Machine-learning estimates, not calculations

When Ta_{Hf}-Co_{i} in baddeleyite-type HfO2 is calculated with ML-estimated HSE06 hybrid DFT (remark: shallow levels aren't counted), the (-1/-2) CTL above the VBM is 5.41 eV.